Q: What does ML-r2SCAN+rVV10 give for LaPb₃(110) [Pm3̄m] on Si(110) [Fd3̄m] (remark: this method failed a lab check)?
A: The work of separation is 1.7 J/m^2.

Task: estimate the ML-r2SCAN result for TiV₃ (space group #225).
Answer: orientation-averaged linear expansion coefficient α(300 K) 9 ppm/°C

Q: What does ML-r2SCAN give for GdLi₃O₃ (space group #148)?
A: The isotopically pure average lattice thermal conductivity at 300 K (r2SCAN, BTE) is 4 W m-1 K-1.

Q: What does ML-r2SCAN give for SrCa₂Cu₉Si₄Ru₅ (space group #123)?
A: The incompressibility is 110 GPa.